crystal; symmetry; theory; remark; result
Mn2OF8; C2/m; ML-HSE06; -; predicted band gap 2.1 eV
Ti33.9Mg3.2Sc3.2O26.8N32.8 glass; -; ML-r²SCAN+rVV10; a learned potential made the glass; density 4.1 g/cm³